ML estimates for materials that may not exist (not calculations).

When Fm-3m Li2S(111) on F-43m CdS(111)A, fit 2 is calculated with ML-r2SCAN+rVV10 with HSE06 band edges, the hole barrier from the film into the substrate is -0.55 eV. We ran ML-r2SCAN+rVV10 with HSE06 band edges on the orthorhombic GeAsSe(001)/tetragonal SnO(001) heterojunction and found that its hole barrier from the film into the substrate is -1.52 eV. When the anti-Ruddlesden–Popper Ca$_{4}$Bi$_{2}$O(001)/monoclinic ScTaO$_{4}$(110) heterojunction is calculated with ML-r2SCAN+rVV10 with HSE06 band edges, the hole barrier from the film into the substrate is 5.11 eV. When the monoclinic ZrSe$_{3}$(001)/rhombohedral GeTe(11-20) heterojunction, coincidence cell 2 is calculated with ML-r2SCAN+rVV10 with HSE06 band edges, the hole barrier from the film into the substrate is -0.83 eV. We ran ML-r2SCAN+rVV10 with HSE06 band edges on P-4m2 InGaAs2(112) [zincblende (110)] on F-43m ZnTe(110) and found that its hole barrier from the film into the substrate is 0.33 eV. We ran ML-r2SCAN+rVV10 with HSE06 band edges on the M'-GdTaO$_{4}$(001)/tetragonal Cs$_{2}$HgO$_{2}$(101) heterojunction (remark: 4f levels left out) and found that its hole barrier from the film into the substrate is -2.80 eV. We ran ML-r2SCAN+rVV10 with HSE06 band edges on the trigonal Hf$_{2}$N$_{2}$S(0001)/tetragonal Ba$_{4}$As$_{2}$O(001) heterojunction and found that its hole barrier from the film into the substrate is -1.07 eV. When the orthorhombic Sr$_{3}$GeO(100)/trigonal Nd$_{2}$O$_{2}$Se(01-11) heterojunction is calculated with ML-r2SCAN+rVV10 with HSE06 band edges (remark: 4f levels left out), the hole barrier from the film into the substrate is 2.70 eV. We ran ML-r2SCAN+rVV10 with HSE06 band edges on the cubic BaSnO$_{3}$(100)/kesterite Cu$_{2}$ZnSnS$_{4}$(100) heterojunction and found that its hole barrier from the film into the substrate is -1.18 eV. When P4/nmm SnO(001) on P63mc InN(10-10) is calculated with ML-r2SCAN+rVV10 with HSE06 band edges, the hole barrier from the film into the substrate is 1.19 eV. We ran ML-r2SCAN+rVV10 with HSE06 band edges on the pyrochlore La$_{2}$Zr$_{2}$O$_{7}$(110)/orthorhombic Ba$_{2}$ZnBi$_{2}$(011) heterojunction and found that its hole barrier from the film into the substrate is -4.09 eV. We ran ML-r2SCAN+rVV10 with HSE06 band edges on R-3m KLaO2(10-14) on Fd-3m C(100) and found that its hole barrier from the film into the substrate is -0.70 eV. We ran ML-r2SCAN+rVV10 with HSE06 band edges on the cubic Cu$_{3}$TaSe$_{4}$(100)/rhombohedral NaYS$_{2}$(10-14) heterojunction and found that its hole barrier from the film into the substrate is 0.47 eV. When the tetragonal BaCu$_{2}$O$_{2}$(001)/TiO$_{2}$(112) [I4$_{1}$/amd] heterojunction is calculated with ML-r2SCAN+rVV10 with HSE06 band edges, the hole barrier from the film into the substrate is 2.70 eV. We ran ML-r2SCAN+rVV10 with HSE06 band edges on the orthorhombic BiInO$_{3}$(110)/ferroelectric orthorhombic ZrO$_{2}$(210) heterojunction and found that its hole barrier from the film into the substrate is 0.82 eV. When the monoclinic ScNbO$_{4}$(010)/tetragonal CdZnTe$_{2}$(100) [zincblende (110)] heterojunction is calculated with ML-r2SCAN+rVV10 with HSE06 band edges, the hole barrier from the film into the substrate is -2.97 eV.